Estimates for ideal, clean interfaces

Td-TaIrTe<sub>4</sub>(001) deposited on tetragonal TaO<sub>2</sub>(100) by surrogate r2SCAN+rVV10 => work of separation per unit area 0.28 J/m^2
hexagonal Pd<sub>2</sub>Ge(10-10) deposited on hexagonal Ru(10-10) by surrogate r2SCAN+rVV10 => work of separation per unit area 3.86 J/m^2
I4/mcm Ta5Si3(110) on P63/mcm Zr5Si3(10-10) by surrogate r2SCAN+rVV10 => work of separation per unit area 3.96 J/m^2
Sc(0001) on Li2CO3(001) (zabuyelite structure) by surrogate r2SCAN+rVV10 (remark: this method failed a lab check: a work of adhesion's change between two substrates) => interface separation energy 0.59 J/m^2
rhombohedral HgIn(01-12) deposited on tetragonal SnO<sub>2</sub>(101) by surrogate r2SCAN+rVV10 (remark: this method failed a lab check: work of separation) => work of separation per unit area 1.26 J/m^2
La(001)/TaSi<sub>2</sub>(10−11) (C40 type) interface by surrogate r2SCAN+rVV10 (remark: this method has passed no lab check, and failed one on pairs that react) => interface separation energy 2.65 J/m^2
Ni(111)/KBr(001) (rock salt type) interface by surrogate r2SCAN+rVV10 (remark: this method failed a lab check: a work of adhesion's change between two substrates) => interface separation energy 0.47 J/m^2
cubic GeTe(100) deposited on half-Heusler NbFeSb(100) by surrogate r2SCAN+rVV10 => work of separation per unit area 2.12 J/m^2
I41/amd Mg2NF(101) on Pbcm TlF(001) by surrogate r2SCAN+rVV10 => work of separation per unit area 0.73 J/m^2
hexagonal Ru(10-11) deposited on Th3P4-type Th<sub>3</sub>Sb<sub>4</sub>(110) by surrogate r2SCAN+rVV10 (remark: this method failed a lab check: work of separation) => work of separation per unit area 3 J/m^2
Im-3m V(100) on P63/mmc Cd(0001) by surrogate r2SCAN+rVV10 => work of separation per unit area 2.31 J/m^2
tetragonal CuMnAs(100) deposited on rhombohedral BiI<sub>3</sub>(0001) by surrogate r2SCAN+rVV10 (remark: this method failed a lab check: work of separation) => work of separation per unit area 0.75 J/m^2